Task: estimate the ML-r²SCAN result for the La/AlGaAs2(001) metal-semiconductor junction.
Answer: interface energy -3.4 J/m²